Estimates for ideal, clean interfaces

cubic magnesium selenide (100) on a cubic perovskite rubidium germanium iodide (100) substrate was studied in ML-predicted r2SCAN+rVV10, where its ideal work of separation equals 0.25 J m-2.
cubic LuPd (111) on an orthorhombic lead bromide (001) substrate was studied in ML-predicted r2SCAN+rVV10 (remark: this method failed a lab check: work of separation), where its ideal work of separation equals 1.08 J m-2.
Within ML-predicted r2SCAN+rVV10, tetragonal nickel fluoride (100) on an orthorhombic germanium difluoride (011) substrate is found to have an ideal work of separation of 0.63 J m-2.
cubic calcium telluride (100) on an orthorhombic SrCaSn (100) substrate was studied in ML-predicted r2SCAN+rVV10, where its ideal work of separation equals 0.51 J m-2.
thallium (0001)/Pt-ended PtCoO$_2$ (0001) was studied in ML-predicted r2SCAN+rVV10 (remark: this method has passed no lab check, and failed one on pairs that react), where its ideal work of separation equals 3.24 J m-2.
Within ML-predicted r2SCAN+rVV10, tetragonal dimolybdenum nitride (101) on a tetragonal TaRu (101) substrate is found to have an ideal work of separation of 5.17 J m-2.
Within ML-predicted r2SCAN+rVV10, fluorite-type PtIn$_2$ (110) on a hexagonal hafnium diboride (10$\bar{1}$1) substrate is found to have an ideal work of separation of 2.43 J m-2.
Within ML-predicted r2SCAN+rVV10, rhombohedral bismuth (0001) on a hexagonal carbon (0001) substrate is found to have an ideal work of separation of 0.33 J m-2.
Within ML-predicted r2SCAN+rVV10, rhombohedral thallium bismuth sulfide (0001) on an orthorhombic Sr$_2$PdO$_3$ (001) substrate is found to have an ideal work of separation of 0.31 J m-2.
Within ML-predicted r2SCAN+rVV10, tetragonal praseodymium oxyiodide (001) on an orthorhombic silicon diselenide (010) substrate is found to have an ideal work of separation of 0.22 J m-2.
Within ML-predicted r2SCAN+rVV10, NaCl-type lithium iodide (100) on a cubic strontium telluride (100) substrate is found to have an ideal work of separation of 0.27 J m-2.
hexagonal Ti$_2$AlC (0001) on an orthorhombic lead(II) oxide (100) substrate was studied in ML-predicted r2SCAN+rVV10 (remark: this method failed a lab check: work of separation), where its ideal work of separation equals 1.48 J m-2.
Within ML-predicted r2SCAN+rVV10, body-centered cubic lithium (100) on a tetragonal hafnium dihydride (101) substrate is found to have an ideal work of separation of 1.28 J m-2.
rutile-type iridium oxide (100) on a D03 LaMg$_3$ (100) substrate was studied in ML-predicted r2SCAN+rVV10, where its ideal work of separation equals 4.81 J m-2.
thortveitite-type indium disilicate (010) on a rhombohedral KNdS$_2$ (0001) substrate was studied in ML-predicted r2SCAN+rVV10, where its ideal work of separation equals 0.76 J m-2.
I-4 Zr3Te(101) on I4/mmm Ba2ZnN2(110) was studied in ML-predicted r2SCAN+rVV10 (remark: this method failed a lab check: work of separation), where its ideal work of separation equals 1.72 J m-2.
Within ML-predicted r2SCAN+rVV10, tetragonal TiGa$_3$ (101) on a Fe2P-type palladium silicide (11$\bar{2}$1) substrate is found to have an ideal work of separation of 3.05 J m-2.
tetragonal Hf$_3$Te$_2$ (001) on a hexagonal molybdenum monocarbide (10$\bar{1}$0) substrate was studied in ML-predicted r2SCAN+rVV10, where its ideal work of separation equals 0.55 J m-2.
Within ML-predicted r2SCAN+rVV10, P63/mmc La(0001) on Pnma SrCO3(100) (remark: this method failed a lab check: work of separation) is found to have an ideal work of separation of 0.95 J m-2.
P-3m1 Sb2Te(0001) on Pm-3m TiIr3(111) was studied in ML-predicted r2SCAN+rVV10, where its ideal work of separation equals 2.07 J m-2.
Within ML-predicted r2SCAN+rVV10, hexagonal strontium (0001) on a monoclinic Ta$_2$Te$_3$ (20$\bar{1}$) substrate is found to have an ideal work of separation of 1.35 J m-2.
tetragonal Ti$_5$Se$_4$ (110) on a tetragonal tin (110) substrate was studied in ML-predicted r2SCAN+rVV10, where its ideal work of separation equals 0.88 J m-2.
hexagonal dysprosium (0001) on a cubic SrPd$_2$ (111) substrate was studied in ML-predicted r2SCAN+rVV10, where its ideal work of separation equals 2.43 J m-2.
Within ML-predicted r2SCAN+rVV10, Fm-3m Pb(111) on Im-3m Cs(100) is found to have an ideal work of separation of 0.66 J m-2.
Within ML-predicted r2SCAN+rVV10, cubic YMg (100) on a hexagonal close-packed lutetium (10$\bar{1}$0) substrate is found to have an ideal work of separation of 2.05 J m-2.
Within ML-predicted r2SCAN+rVV10, B1 holmium monosulfide (100) on an orthorhombic CaAg (001) substrate is found to have an ideal work of separation of 1.17 J m-2.
Within ML-predicted r2SCAN+rVV10, Fm-3m CoSi2(110) on Pm-3m CsPbF3(110) (remark: this method failed a lab check: work of separation) is found to have an ideal work of separation of 0.92 J m-2.
orthorhombic Ir$_3$Si$_4$ (100) on a cubic platinum diphosphide (100) substrate was studied in ML-predicted r2SCAN+rVV10 (remark: this method failed a lab check: work of separation), where its ideal work of separation equals 2.73 J m-2.
L12 VRh$_3$ (111) on a cementite-type Cr$_3$C (010) substrate was studied in ML-predicted r2SCAN+rVV10, where its ideal work of separation equals 5.78 J m-2.
Within ML-predicted r2SCAN+rVV10, Pm-3m SrMg(110) on R32 Ni3S2(01-12) is found to have an ideal work of separation of 2.32 J m-2.
tetragonal titanium trialuminide (001) on a titanium dioxide (112) [I4$_1$/amd] substrate was studied in ML-predicted r2SCAN+rVV10 (remark: this method failed a lab check: work of separation), where its ideal work of separation equals 1.92 J m-2.
B3 aluminum antimonide (111)A on a rhombohedral thallium antimony telluride (0001) substrate was studied in ML-predicted r2SCAN+rVV10, where its ideal work of separation equals 0.58 J m-2.